ML estimates for materials that may not exist

[ML-r2SCAN+rVV10 with HSE06 band edges] Ga2Te3 [Cc], manganese substituting for gallium (MnGa), in the growth that favours it most (remark: further charges may be stable): defect formation energy E^f for a mid-gap Fermi level = 0.04 eV
[ML-r2SCAN with HSE06 band edges] TiSr2GePF7 [Fd-3m], phosphorus-on-fluorine antisite (PF), in the growth that favours it most (remark: further charges may be stable): defect formation energy E^f for a mid-gap Fermi level = 2.69 eV